Crystal & Symmetry & Theory & Shear modulus G [GPa] \\
\hline
beryllium titanate & #148 & ML-r²SCAN & 97 \\
Ca4MgO5 & R-3m & ML-r²SCAN+rVV10 & 86 \\
La2Ga3Sn3 & #47 & ML-r²SCAN & 29.2 \\
TlH2AsO3 & #33 & ML-r²SCAN & 5.6 \\
NiRuRh2 & #123 & ML-r²SCAN & 146 \\
Ca2La6Hf3MnO18 & #2 & ML-r²SCAN & 61 \\
Mg4ZnAg5 & #2 & ML-r²SCAN & 29.6 \\
Ca10Ag3N7 & #157 & ML-r²SCAN+rVV10 & 26.5 \\
YZnNi4 & Cmmm & ML-r²SCAN & 71 \\
Li2Cu3 & P4132 & ML-r²SCAN & 29.9 \\
TaInAl2 & #139 & ML-r²SCAN & 89 \\
Mn2Pd9Sn & R3m & ML-r²SCAN & 48.9 \\
La5Sn4 & #64 & ML-r²SCAN & 23.6 \\
Fe2CuSi8Ru7 & #166 & ML-r²SCAN & 114 \\
B4Os3Pd3 & #127 & ML-PBEsol & 110 \\
SnZnP & #189 & ML-r²SCAN & 26.4 \\
Ba3AlO3NHF & #2 & ML-r²SCAN+rVV10 & 32.3 \\
Ca5Ga6O14 & #51 & ML-r²SCAN & 51 \\
Ca4Sr6RuPt39Al10 & Pmmm & ML-r²SCAN & 65 \\
Y2Pt6Sc & C2/m & ML-r²SCAN & 55 \\
VCrNi14 & #123 & ML-r²SCAN & 101 \\
YbC4N5 & #123 & ML-r²SCAN+rVV10 & 18.6 \\
Pr2Rh4As3 & P6322 & ML-r²SCAN & 57 \\
Sc3Y4Al & Immm & ML-r²SCAN & 32.1 \\